Surrogate-model predictions

With ML-estimated r2SCAN+rVV10, we obtain for I4/mcm Mo5Si3(100) on Pnnm CaBr2(010) (remark: this method failed a lab check: work of separation) an interfacial work of separation of 0.76 J/m2.
With ML-estimated r2SCAN+rVV10, we obtain for hexagonal AlB2(10-12) on top of cubic YSb(100) an interfacial work of separation of 1.39 J/m2.
With ML-estimated r2SCAN+rVV10, we obtain for cubic Nb3Sn(100) on top of C15 NdPt2(100) an interfacial work of separation of 4.16 J/m2.
Calculations on trigonal Ni2In3(10-10) on top of tetragonal TiAl3(001) with ML-estimated r2SCAN+rVV10 yield an interfacial work of separation of 3.1 J/m2.
With ML-estimated r2SCAN+rVV10, we obtain for cubic YIr2(110) on top of orthorhombic Sb2S3(101) (remark: this method failed a lab check: work of separation) an interfacial work of separation of 2.37 J/m2.
With ML-estimated r2SCAN+rVV10, we obtain for cubic CoAl(100) on top of L10 MnPt(101) an interfacial work of separation of 4.69 J/m2.
With ML-estimated r2SCAN+rVV10, we obtain for hexagonal AlB2(10-11) on top of hexagonal NbSe2(0001) an interfacial work of separation of 0.63 J/m2.
Calculations on cubic Ta3Al2C(110) on top of cubic ZnSe(110) with ML-estimated r2SCAN+rVV10 (remark: this method failed a lab check: work of separation) yield an interfacial work of separation of 1.75 J/m2.
Calculations on Cmcm Hf3AlN(021) on Im-3m Na(100) with ML-estimated r2SCAN+rVV10 yield an interfacial work of separation of 1.12 J/m2.
Calculations on Fm-3m Be2C(111) on P2/c ScTaO4(010) with ML-estimated r2SCAN+rVV10 yield an interfacial work of separation of 1.11 J/m2.
With ML-estimated r2SCAN+rVV10, we obtain for cubic TaN(100) on top of tetragonal VNi3(001) an interfacial work of separation of 3.38 J/m2.
With ML-estimated r2SCAN+rVV10, we obtain for fcc Au(111) on top of tetragonal Nb5Si3(110) an interfacial work of separation of 3.37 J/m2.